Machine-learning estimates, not calculations

When HfH₂ (101) with a V₆Si₅ (110) overlayer is calculated with ML-predicted r2SCAN+rVV10, the W_sep is 2.94 J/m^2. When Fm-3m Co2MnAl(111) on I4/mmm Ba2ZnN2(110) is calculated with ML-predicted r2SCAN+rVV10 (remark: this method failed a lab check: work of separation), the W_sep is 2.45 J/m^2. We ran ML-predicted r2SCAN+rVV10 on P42/nmc ZrO2(100) on F-43m HoNiSb(110) and found that its W_sep is 1.66 J/m^2. When a La (001)/C40-type TaSi₂ (101̄1) stack is calculated with ML-predicted r2SCAN+rVV10 (remark: this method has passed no lab check, and failed one on pairs that react), the W_sep is 2.65 J/m^2. When Ti₅Se₄ (100) with a Pt₃Te₄ (0001) overlayer is calculated with ML-predicted r2SCAN+rVV10, the W_sep is 0.49 J/m^2. We ran ML-predicted r2SCAN+rVV10 on NiSi (001) with a V₂C (010) overlayer and found that its W_sep is 4.34 J/m^2. When RuAl (110) with a tetragonal YSi₂ (103) overlayer is calculated with ML-predicted r2SCAN+rVV10, the W_sep is 3.31 J/m^2. When a CuAu (101)/Ti-terminated orthorhombic perovskite-type CaTiO₃ (010) stack is calculated with ML-predicted r2SCAN+rVV10 (remark: this method failed a lab check: a work of adhesion's change between two substrates), the W_sep is 0.92 J/m^2. We ran ML-predicted r2SCAN+rVV10 on Mg₂GeO₄ (110) with an AgI (110) overlayer and found that its W_sep is 0.58 J/m^2. We ran ML-predicted r2SCAN+rVV10 on Bi₂Te₃ (0001) with an ErMg (100) overlayer (remark: this method failed a lab check: work of separation) and found that its W_sep is 2.34 J/m^2. When CdAs₂ (110) with an AlPO₄ (101̄0) overlayer is calculated with ML-predicted r2SCAN+rVV10, the W_sep is 0.64 J/m^2. We ran ML-predicted r2SCAN+rVV10 on ZrIr₃ (110) with a HoRh (100) overlayer and found that its W_sep is 4.91 J/m^2. We ran ML-predicted r2SCAN+rVV10 on GaSe (0001) (P6₃/mmc) with a hexagonal C (0001) overlayer (remark: this method failed a lab check: work of separation) and found that its W_sep is 0.3 J/m^2. When F-43m TbNiSb(100) on Pnma MgB4(101) is calculated with ML-predicted r2SCAN+rVV10, the W_sep is 2.19 J/m^2. When Pt(001) on IrSi(011) (MnP structure) is calculated with ML-predicted r2SCAN+rVV10 (remark: this method has passed no lab check, and failed one on pairs that react), the W_sep is 3.98 J/m^2. When NiSi₂ (111) with a LuPd (100) overlayer is calculated with ML-predicted r2SCAN+rVV10, the W_sep is 3.36 J/m^2. When VIr₃ (111) with a Ti₃SiC₂ (0001) overlayer is calculated with ML-predicted r2SCAN+rVV10, the W_sep is 5.66 J/m^2. When YPO₄ (100) with a GaGeTe (0001) overlayer is calculated with ML-predicted r2SCAN+rVV10, the W_sep is 0.31 J/m^2. We ran ML-predicted r2SCAN+rVV10 on cubic ZnS (110) with an OsAl₂ (001) overlayer and found that its W_sep is 1.19 J/m^2. When VIr₃ (111) with an AuSn₄ (010) overlayer is calculated with ML-predicted r2SCAN+rVV10, the W_sep is 2.72 J/m^2. When fcc Co (111) with a CoSi (100) overlayer is calculated with ML-predicted r2SCAN+rVV10, the W_sep is 4.05 J/m^2. We ran ML-predicted r2SCAN+rVV10 on SrMoO₄ (001) with a Ru₇B₃ (0001) overlayer (remark: this method failed a lab check: work of separation) and found that its W_sep is 1.41 J/m^2. We ran ML-predicted r2SCAN+rVV10 on Im-3m Fe(100) on Pbca ZnAs(001) (remark: this method failed a lab check: work of separation) and found that its W_sep is 2.35 J/m^2. We ran ML-predicted r2SCAN+rVV10 on MgAu (110) with a TaRu (110) overlayer and found that its W_sep is 3.22 J/m^2.